Rough figures, taken from calculations and perturbed at random

At the approximate HSE06 level, carbon on the oxygen site paired with a Hf_Si substitution in α-quartz SiO2 (remark: C_O–Hf_Si(+2) may not be converged; the host may rearrange around C_O–Hf_Si(+2)) shows a complex binding energy for total charge +2 of 0.78 eV.
At the approximate HSE06 level, C on O's site next to a vacancy of O in α-Al2O3 shows a neutral complex dissociation energy of 1.62 eV.
At the approximate HSE06 level, a boron atom occupying a silicon site next to a Ti_Hf substitution in hafnon, HfSiO4 (remark: the host may rearrange around B_Si–Ti_Hf(+1)) shows a binding energy (positive if they attract) (B_Si(+1) + Ti_Hf(0) → B_Si–Ti_Hf(+1)) of 0.26 eV.
At the approximate HSE06 level, Ta on W's site next to interstitial H in bulk 2H-WS2 shows a binding energy (attraction positive) for Ta_W(-1) + H_i(+1) → Ta_W–H_i(0) of 0.68 eV.
At the approximate HSE06 level, the 1NN complex of Cd occupying one Ga site with the F interstitial in wurtzite GaN (remark: Cd_Ga–F_i can rearrange into a lower defect; F_i can rearrange into a lower defect) shows a binding energy with the Fermi level at mid-gap of -0.39 eV.
At the approximate HSE06 level, the nearest-neighbour configuration of an extra Zn atom between lattice sites and the Mg_Zn substitutional defect in B4 ZnO (remark: Mg_Zn–Zn_i(+2) has rearranged away from the named sites) shows a binding energy of the neutral pair of -0.32 eV.
At the approximate HSE06 level, the Y_Zr-V_O complex in zircon, ZrSiO4 shows a binding energy when E_F lies at the valence band's top of 0.81 eV.
At the approximate HSE06 level, a complex of N at an O site and a vacancy on the In site in cubic In2O3 shows a neutral binding energy of 3.44 eV.
According to approximate HSE06, B substituting for Si next to Al substituting for Si in 4H-SiC has a complex binding energy with E_F at mid-gap of -0.56 eV.
At the approximate HSE06 level, nitrogen at an oxygen site paired with a missing oxygen atom in bixbyite Y2O3 shows an energy released by the reaction N_O(-1) + v_O(-1) → N_O–v_O(-2) of -0.33 eV.
At the approximate HSE06 level, Si on the Sb sublattice next to the Ga vacancy in zinc-blende GaSb (remark: Si_Sb–v_Ga can rearrange into a lower defect) shows a binding energy with the Fermi level at the conduction band's bottom of -0.93 eV.
According to approximate HSE06, Al on Ga's site next to Zn on Ga's site in β-Ga2O3 has an equilibrium binding energy at the host's own trapped hole's level of 0.27 eV.
According to approximate HSE06, N at a site normally held by O directly beside the Sr-on-Zr substitution in monoclinic ZrO2 has a binding energy (positive if they attract) (N_O(+1) + Sr_Zr(-2) → N_O–Sr_Zr(-1)) of 1.12 eV.
According to approximate HSE06, boron at a magnesium site next to boron on the magnesium site in rock-salt MgO has a binding energy of the pair in charge state +2 of 0.89 eV.
At the approximate HSE06 level, the Ge vacancy with a single P atom replacing Ge as its nearest neighbour in zinc-blende SiGe in F-43m (an ordered alloy) (remark: P_Ge–v_Ge(-1) can rearrange into a lower defect; the host may rearrange around P_Ge–v_Ge(-1); P_Ge–v_Ge can rearrange into a lower defect; v_Ge(-2) can rearrange into a lower defect) shows a stabilization energy of the pair in P_Ge(+1) + v_Ge(-2) → P_Ge–v_Ge(-1) of 0.71 eV.
According to approximate HSE06, a nearest-neighbor pair of substitutional S on the N sublattice and Ge at an Al site in w-AlN has a neutral-state association energy of 1.84 eV.
According to approximate HSE06, a complex of Al at a Hf site and Ta in place of one Hf atom in ferroelectric orthorhombic HfO2 has a fixed-charge binding energy for Al_Hf(0) + Ta_Hf(+1) → Al_Hf–Ta_Hf(+1) of 0.67 eV.
According to approximate HSE06, F substituting for O next to a Zn atom occupying a Sn site in tetragonal rutile SnO2 has a binding energy of the -1 complex of 1.56 eV.
According to approximate HSE06, a complex of P at a Si site and a Si vacancy in β-Si3N4 (remark: the host may rearrange around P_Si–v_Si(-1); P_Si–v_Si can rearrange into a lower defect; v_Si can rearrange into a lower defect) has a charge-conserving binding energy for P_Si(+1) + v_Si(-2) → P_Si–v_Si(-1) of 1.83 eV.
At the approximate HSE06 level, O on As's site next to Si on Ga's site in zinc-blende GaAs in F-43m (remark: the host may rearrange around O_As(-1)) shows a binding energy (positive if they attract) (O_As(-1) + Si_Ga(+1) → O_As–Si_Ga(0)) of 0.84 eV.
At the approximate HSE06 level, a single N atom replacing B next to the C_B substitutional defect in bulk hexagonal BN shows a binding energy (attraction positive) for C_B(0) + N_B(0) → C_B–N_B(0) of 0.75 eV.
According to approximate HSE06, cadmium replacing a gallium atom next to zinc substituting for gallium in zinc-blende GaP in F-43m has a binding energy of the neutral pair of 0.06 eV.
At the approximate HSE06 level, a single F atom replacing O paired with Al substituting for Zr at nearest-neighbour distance in Hf0.5Zr0.5O2 in hafnia's polar orthorhombic form, with Hf and Zr in alternate (001) planes shows a binding energy (positive if they attract) (between neutral defects) of 5.14 eV.
According to approximate HSE06, the Cl_S-W_Mo pair in molybdenite (MoS2) in P63/mmc has a binding energy of the complex formed via Cl_S(0) + W_Mo(0) → Cl_S–W_Mo(0) of -0.12 eV.